Provenance: each value below was estimated by a machine-learned model emulating the named method, and none was calculated or measured. Some random noise has been added.

Property: neutral-state binding energy; system: Sc on the Al sublattice next to the Be_Al substitutional defect in rhombohedral LaAlO3; estimated HSE06 value: 0.5 eV.
Estimated pair dissociation energy (energy needed to split the neutral pair into isolated neutral defects) for Ta substituting for W and the Re-on-W substitution in adjacent positions in the bulk 2H-WS2 lattice (estimated HSE06): 0.34 eV.
We consider zinc-blende GaAs containing an extra Zr atom between lattice sites and an interstitial H atom as nearest neighbours, for which the estimated HSE06 pair binding energy (energy of the isolated neutral defects minus that of the neutral pair) is about 1.7 eV.
The binding energy (neutral pair relative to its separate neutral parts, positive if bound) for a vacancy left by a missing Mo atom immediately neighbouring an extra Ag atom on the monolayer in monolayer MoTe2, according to estimated HSE06, is about 2.53 eV.
Entry for the Sb-on-Sr substitution immediately neighbouring the Ti vacancy in SrTiO3 (remark: all defects neutral): estimated HSE06 defect-pair binding energy = 5.0 eV.
Estimated HSE06 | a complex of one F atom in place of a host N atom and the Pt-on-B substitution at nearest-neighbour separation in BN (P63/mmc) | pair binding energy (neutral charge states, negative if unbound) | 5.81 eV
The estimated HSE06 result for the association energy (energy released on pairing, with all species neutral) of the nearest-neighbour pair of the P-on-O substitution and a vacancy on the In sublattice in In2O3 is 5.8 eV.
Q: What is the estimated HSE06 pairwise binding energy for an extra Hf atom between lattice sites immediately neighbouring Br substituting for O in cuprite Cu2O (remark: all defects neutral)? A: 0.41 eV.
